Estimated by a model fitted to DFT

Task: estimate the estimated HSE06 result for a complex of Be substituting for Ti and the In_Ti substitutional defect at nearest-neighbour separation in anatase TiO2 in I41/amd (remark: shallow levels aren't counted).
Answer: transition level above valence band (0/-1) 1.08 eV

Task: estimate the ML-estimated HSE06 result for Zn on Ge's site next to a vacancy of Ge in rutile GeO2 in P42/mnm (remark: shallow levels aren't counted).
Answer: energy of the -2/-4 transition above the valence band top 2.35 eV

Task: estimate the ML-HSE06 result for a complex of nickel substituting for gallium and tin in place of one gallium atom in zinc-blende GaP in F-43m.
Answer: pair binding energy at total charge 0 0.31 eV

Task: estimate the ML-HSE06 result for a complex of an extra Cu atom between lattice sites and a single O interstitial at nearest-neighbour separation in 4H-SiC in P63mc.
Answer: binding energy, neutral complex from neutral partners 0.89 eV

Task: estimate the ML-HSE06 result for nitrogen in place of one oxygen atom paired with sodium in place of one hafnium atom in monoclinic HfO2 in P21/c.
Answer: binding energy (positive if they attract) (N_O(+4) + Na_Hf(0) → N_O–Na_Hf(+4)) 3.35 eV

Task: estimate the estimated HSE06 result for Ga on P's site next to P on In's site in zinc-blende InP (remark: shallow levels aren't counted).
Answer: thermodynamic +2/+1 level above the valence band 0.3 eV

Task: estimate the estimated HSE06 result for the first-neighbour pair formed by the Co interstitial and substitutional Sb on the Si site in diamond cubic Si in Fd-3m.
Answer: binding energy (positive if they attract) (Fermi level at the valence band's top) -0.46 eV

Task: estimate the ML-estimated HSE06 result for a complex of Ca replacing a Si atom and Sc in place of one Si atom in α-quartz SiO2.
Answer: binding energy (positive if they attract) (Ca_Si(0) + Sc_Si(0) → Ca_Si–Sc_Si(0)) 2.17 eV

Q: What does ML-predicted HSE06 give for the N_Sb-Li_i complex in zinc-blende GaSb (remark: shallow levels aren't counted)?
A: The E_C − ε(+1/-1) is 0.14 eV.

Q: What does ML-predicted HSE06 give for the first-neighbour pair formed by C at an interstitial site and the B-on-Zn substitution in wurtzite ZnO in P63mc?
A: The pair binding energy (B_Zn(+1) + C_i(0) → B_Zn–C_i(+1)) is 1.3 eV.

Task: estimate the estimated HSE06 result for sodium at an aluminum site paired with sulfur substituting for nitrogen in wurtzite AlN in P63mc.
Answer: association energy for Na_Al(-2) + S_N(+1) → Na_Al–S_N(-1) 1.45 eV

Q: What does estimated HSE06 give for C on S's site next to interstitial Be in bulk 2H-MoS2?
A: The binding energy for C_S(-1) + Be_i(+1) → C_S–Be_i(0) is 3.2 eV.

Q: What does ML-r2SCAN give for Se_i with charge +4 in bixbyite Y2O3?
A: The diffusion barrier is 2.18 eV.

Task: estimate the ML-estimated HSE06 result for S on interstitial sites [0] in BeO in P63mc (wurtzite).
Answer: rate-limiting migration barrier 1.03 eV

Q: What does surrogate HSE06 give for interstitial Pd in charge state +2 in SnO (tetragonal)?
A: The migration energy is 0.94 eV.

Q: What does ML-estimated HSE06 give for a nearest-neighbor pair of a Cu interstitial and F replacing an O atom in sapphire (Al2O3) (remark: shallow levels aren't counted)?
A: The +4/+3 thermodynamic level (from VBM) is 0.36 eV.